Machine-learning estimates, not calculations

I41/amd TbAsO4(100) on Ibam Ba2ZnAs2(010) was studied in ML-estimated r2SCAN+rVV10, where its W_sep equals 0.79 J/m^2.

Within ML-estimated r2SCAN+rVV10, C2/c Ba2ZnO3(001) on R-3m NaYS2(10-14) is found to have a W_sep of 0.79 J/m^2.

Within ML-estimated r2SCAN+rVV10, rutile RuO2(101) on top of hexagonal SrAg5(10-10) is found to have a W_sep of 2.32 J/m^2.

Within ML-estimated r2SCAN+rVV10, rock-salt KH(100) on top of defect chalcopyrite ZnAl2Se4(001) is found to have a W_sep of 0.81 J/m^2.

Within ML-estimated r2SCAN+rVV10, perovskite CaSnO3(100) on top of orthorhombic perovskite NaMgF3(001) is found to have a W_sep of 2.13 J/m^2.

a CoAl(110) coating on SrO(110) was studied in ML-estimated r2SCAN+rVV10 (remark: this method failed a lab check: a work of adhesion's change between two substrates), where its W_sep equals 1.34 J/m^2.

cubic LaRh2(100) on top of rhombohedral LaCuO3(01-12) was studied in ML-estimated r2SCAN+rVV10, where its W_sep equals 4.62 J/m^2.

perovskite YScO3(100) on top of cubic AgCl(100) was studied in ML-estimated r2SCAN+rVV10, where its W_sep equals 0.86 J/m^2.

Within ML-estimated r2SCAN+rVV10, hexagonal YB2(10-11) on top of orthorhombic Sr3GeO(010) (remark: this method failed a lab check: work of separation) is found to have a W_sep of 1.52 J/m^2.

Within ML-estimated r2SCAN+rVV10, orthorhombic PdSi(101) on top of trigonal SrZn2P2(0001) (remark: this method failed a lab check: work of separation) is found to have a W_sep of 1.33 J/m^2.

Pm-3m TiRu(111) on F-43m GaSb(110) was studied in ML-estimated r2SCAN+rVV10 (remark: this method failed a lab check: work of separation), where its W_sep equals 3.03 J/m^2.

cubic TiIr3(110) on top of monoclinic Al2O3(100) was studied in ML-estimated r2SCAN+rVV10 (remark: this method failed a lab check: work of separation), where its W_sep equals 1.25 J/m^2.

Within ML-estimated r2SCAN+rVV10, Ag(001) on LaGaO3(120) (orthorhombic perovskite structure) (remark: this method failed a lab check: a work of adhesion's change between two substrates) is found to have a W_sep of 0.81 J/m^2.

Td-WTe2(001) on top of hexagonal LaCu2(10-11) was studied in ML-estimated r2SCAN+rVV10, where its W_sep equals 1.12 J/m^2.

Within ML-estimated r2SCAN+rVV10, fcc Pb(111) on top of half-Heusler ZrCoBi(110) (remark: this method failed a lab check: work of separation) is found to have a W_sep of 1.53 J/m^2.

Within ML-estimated r2SCAN+rVV10, fcc Co(100) on top of orthorhombic ScGe2(021) is found to have a W_sep of 3.16 J/m^2.

Within ML-estimated r2SCAN+rVV10, tetragonal ZrH2(101) on top of trigonal SiO2(10-10) (remark: this method failed a lab check: work of separation) is found to have a W_sep of 2.45 J/m^2.

fcc Pt(100) on top of tetragonal SnF4(001) was studied in ML-estimated r2SCAN+rVV10 (remark: this method failed a lab check: work of separation), where its W_sep equals 0.36 J/m^2.

Within ML-estimated r2SCAN+rVV10, I4/mmm La2O2Te(101) on Fm-3m Li2S(110) is found to have a W_sep of 0.71 J/m^2.

Within ML-estimated r2SCAN+rVV10, fcc Pt(100) on top of rhombohedral SnSb2Te4(0001) (remark: this method failed a lab check: work of separation) is found to have a W_sep of 2.03 J/m^2.

Within ML-estimated r2SCAN+rVV10, Zr(0001) on Mo2N(001) (anti-anatase structure) (remark: this method has passed no lab check, and failed one on pairs that react) is found to have a W_sep of 4.3 J/m^2.

Pnma Nb2C(100) on Pca21 ZrO2(100) was studied in ML-estimated r2SCAN+rVV10 (remark: this method failed a lab check: work of separation), where its W_sep equals 2.16 J/m^2.

monoclinic TaAs2(20-1) on top of cubic Mo3Ga(110) was studied in ML-estimated r2SCAN+rVV10, where its W_sep equals 3.44 J/m^2.

fluorite CaF2(110) on top of half-Heusler DyNiSb(110) was studied in ML-estimated r2SCAN+rVV10, where its W_sep equals 0.83 J/m^2.

Within ML-estimated r2SCAN+rVV10, trigonal Se(10-10) on top of rhombohedral InF3(01-12) is found to have a W_sep of 0.41 J/m^2.

Within ML-estimated r2SCAN+rVV10, I4/mmm TiGa3(001) on Ibam SiSe2(010) (remark: this method failed a lab check: work of separation) is found to have a W_sep of 0.82 J/m^2.

Within ML-estimated r2SCAN+rVV10, B2 TiRe(100) on top of rhombohedral BaSnF6(01-12) (remark: this method failed a lab check: work of separation) is found to have a W_sep of 2.61 J/m^2.

Within ML-estimated r2SCAN+rVV10, tetragonal Ba2ZnN2(001) on top of rhombohedral Cs2O(10-14) is found to have a W_sep of 0.82 J/m^2.

orthorhombic BaPd(111) on top of SnSe(100) [Pnma] was studied in ML-estimated r2SCAN+rVV10 (remark: this method failed a lab check: work of separation), where its W_sep equals 0.97 J/m^2.

orthorhombic SrZrO3(101) on top of tetragonal NdOBr(001) was studied in ML-estimated r2SCAN+rVV10, where its W_sep equals 0.45 J/m^2.

Within ML-estimated r2SCAN+rVV10, hexagonal Zr5Ge3(0001) on top of cubic AlP(111)B (remark: this method failed a lab check: work of separation) is found to have a W_sep of 2.88 J/m^2.

MoSi2-type TaNi2(001) on top of B27-TiB(001) was studied in ML-estimated r2SCAN+rVV10, where its W_sep equals 5.32 J/m^2.